1. amorphous C$_{28}$Si$_{52}$F$_{20}$ (density 1.773 g/cm³): ML-r²SCAN+rVV10 (remark: a learned potential made the glass) formation energy -0.3 eV/atom
2. amorphous 27.9La$_{2}$O$_{3}$–57.1SiO$_{2}$–15B$_{2}$O$_{3}$ (mol%): ML-r²SCAN+rVV10 (remark: a learned potential made the glass) formation energy -3.3 eV/atom
3. amorphous Ta$_{22}$Si$_{24}$Se$_{34}$Te$_{20}$: ML-r²SCAN+rVV10 (remark: a learned potential made the glass) formation energy -0.4 eV/atom
4. amorphous 75.4SnO$_{2}$–10.5ZnO–4.7In$_{2}$O$_{3}$–9.4SiO$_{2}$ (mol%): ML-r²SCAN+rVV10 (remark: a learned potential made the glass) formation energy -1.8 eV/atom
5. amorphous 20.9In$_{2}$O$_{3}$–40.5SnO$_{2}$–14.2Al$_{2}$O$_{3}$–24.3ZnO (mol%): ML-r²SCAN+rVV10 (remark: a learned potential made the glass) formation energy -2.0 eV/atom
6. amorphous 62GeO$_{2}$–38TiO$_{2}$ (mol%): ML-r²SCAN+rVV10 (remark: a learned potential made the glass) formation energy -2.3 eV/atom
7. amorphous 58.7Ta$_{2}$O$_{5}$–30.2TiO$_{2}$–11.1PbO (mol%): ML-r²SCAN+rVV10 (remark: a learned potential made the glass) formation energy -3.0 eV/atom
8. amorphous Hf$_{0.52}$Zr$_{0.31}$Ti$_{0.17}$O$_{1.106}$N$_{0.596}$: ML-r²SCAN+rVV10 (remark: a learned potential made the glass) formation energy -2.9 eV/atom
9. amorphous 58.7Ta$_{2}$O$_{5}$–23.8SnO$_{2}$–17.5WO$_{3}$ (mol%): ML-r²SCAN+rVV10 (remark: a learned potential made the glass) formation energy -2.8 eV/atom
10. amorphous Ga$_{19}$Sb$_{3}$Te$_{57}$Se$_{21}$: ML-r²SCAN+rVV10 (remark: a learned potential made the glass) formation energy -0.2 eV/atom
11. amorphous 64.7HfO$_{2}$–15.6Al$_{2}$O$_{3}$–19.7SrO (mol%): ML-r²SCAN+rVV10 (remark: a learned potential made the glass) formation energy -3.6 eV/atom
12. amorphous Co76Ta24 oxide: ML-r²SCAN+rVV10 (remark: a learned potential made the glass) formation energy -2.1 eV/atom
13. amorphous Fe$_{52}$Co$_{13}$Ta$_{35}$: ML-r²SCAN (remark: a learned potential made the glass) formation energy 0.1 eV/atom
14. amorphous Si$_{0.6}$Ti$_{0.21}$Sr$_{0.19}$O$_{0.724}$N$_{0.724}$: ML-r²SCAN+rVV10 (remark: a learned potential made the glass) formation energy -2.2 eV/atom
15. amorphous 57.5ZrO$_{2}$–19.8Ta$_{2}$O$_{5}$–22.8TiO$_{2}$ (mol%): ML-r²SCAN+rVV10 (remark: a learned potential made the glass) formation energy -3.4 eV/atom
16. amorphous Fe$_{77}$B$_{14}$W$_{9}$: ML-r²SCAN (remark: a learned potential made the glass) formation energy 0.1 eV/atom
17. amorphous 58.2In$_{2}$O$_{3}$–27.9GeO$_{2}$–5.7Al$_{2}$O$_{3}$–8.2ZnO (mol%): ML-r²SCAN+rVV10 (remark: a learned potential made the glass) formation energy -1.9 eV/atom
18. amorphous 80SnO$_{2}$–13CaO–7GeO$_{2}$ (mol%): ML-r²SCAN+rVV10 (remark: a learned potential made the glass) formation energy -1.9 eV/atom
19. amorphous Si$_{0.74}$Hf$_{0.26}$O$_{0.24}$N$_{1.173}$: ML-r²SCAN+rVV10 (remark: a learned potential made the glass) formation energy -1.5 eV/atom
20. amorphous 37La$_{2}$O$_{3}$–32.9GeO$_{2}$–30.1HfO$_{2}$ (mol%): ML-r²SCAN+rVV10 (remark: a learned potential made the glass) formation energy -3.3 eV/atom
21. amorphous 36.1Al$_{2}$O$_{3}$–28.6MgO–28.6SiO$_{2}$–6.8ZrO$_{2}$ (mol%): ML-r²SCAN+rVV10 (remark: a learned potential made the glass) formation energy -3.1 eV/atom
22. amorphous Ge2Se58Te40: ML-r²SCAN+rVV10 (remark: a learned potential made the glass) formation energy 0.1 eV/atom
23. amorphous Ti57Se39Zr4 oxide: ML-r²SCAN+rVV10 (remark: a learned potential made the glass) formation energy -2.4 eV/atom
24. amorphous Sn$_{0.71}$La$_{0.22}$Al$_{0.07}$O$_{1.372}$N$_{0.322}$: ML-r²SCAN+rVV10 (remark: a learned potential made the glass) formation energy -2.0 eV/atom